Estimated by a model fitted to DFT

ML-estimated r2SCAN+rVV10 gives cubic Cu<sub>3</sub>TaSe<sub>4</sub>(110) deposited on cubic SiGe(110) a work of separation W<sub>sep</sub> of 1 J m⁻².
ML-estimated r2SCAN+rVV10 gives Hf(0001)/VSi-terminated V<sub>3</sub>Si(001) (remark: this method has passed no lab check, and failed one on pairs that react) a work of separation W<sub>sep</sub> of 4.3 J m⁻².
ML-estimated r2SCAN+rVV10 predicts that AgMg(110)/TaSi<sub>2</sub>(0001) (remark: this method has passed no lab check, and failed one on pairs that react) has a work of separation W<sub>sep</sub> of 2.4 J m⁻².
ML-estimated r2SCAN+rVV10 predicts that cubic Ag(111) deposited on hexagonal YCu<sub>5</sub>(10-10) has a work of separation W<sub>sep</sub> of 2.4 J m⁻².
ML-estimated r2SCAN+rVV10 gives cubic ThN(100) deposited on cubic ZrRu(100) a work of separation W<sub>sep</sub> of 3.4 J m⁻².
ML-estimated r2SCAN+rVV10 gives cubic KZnF<sub>3</sub>(110) deposited on cubic SrTiO<sub>3</sub>(110) a work of separation W<sub>sep</sub> of 2.3 J m⁻².
ML-estimated r2SCAN+rVV10 predicts that rhombohedral Ti<sub>2</sub>O<sub>3</sub>(11-20) deposited on cubic TbHg(111) has a work of separation W<sub>sep</sub> of 2.3 J m⁻².
ML-estimated r2SCAN+rVV10 gives P-31c Ti6O(0001) on P4bm Ba2TiSi2O8(100) (remark: this method failed a lab check: work of separation) a work of separation W<sub>sep</sub> of 1.9 J m⁻².
ML-estimated r2SCAN+rVV10 gives hexagonal WC(10-11) deposited on tetragonal Sn(101) a work of separation W<sub>sep</sub> of 2.6 J m⁻².
ML-estimated r2SCAN+rVV10 predicts that orthorhombic LaRhO<sub>3</sub>(110) deposited on rhombohedral RbNdO<sub>2</sub>(0001) has a work of separation W<sub>sep</sub> of 1 J m⁻².
ML-estimated r2SCAN+rVV10 predicts that I4/mmm TiGa3(101) on C2/m NbTe2(20-1) has a work of separation W<sub>sep</sub> of 1.1 J m⁻².
ML-estimated r2SCAN+rVV10 gives P6222 TaGe2(0001) on P6/mmm SrAg5(0001) a work of separation W<sub>sep</sub> of 2.1 J m⁻².
ML-estimated r2SCAN+rVV10 gives tetragonal Nb<sub>5</sub>Si<sub>3</sub>(110) deposited on orthorhombic GeSe(100) (remark: this method failed a lab check: work of separation) a work of separation W<sub>sep</sub> of 2.6 J m⁻².
ML-estimated r2SCAN+rVV10 gives monoclinic Nb<sub>2</sub>O<sub>5</sub>(100) deposited on cubic ZnS(110) a work of separation W<sub>sep</sub> of 0.4 J m⁻².
ML-estimated r2SCAN+rVV10 predicts that hexagonal NbGe<sub>2</sub>(0001) deposited on cubic Rb<sub>2</sub>O(111) (remark: this method failed a lab check: work of separation) has a work of separation W<sub>sep</sub> of 0.5 J m⁻².
ML-estimated r2SCAN+rVV10 predicts that monoclinic Pt<sub>6</sub>Si<sub>5</sub>(001) deposited on cubic BN(110) (remark: this method failed a lab check: work of separation) has a work of separation W<sub>sep</sub> of 1.3 J m⁻².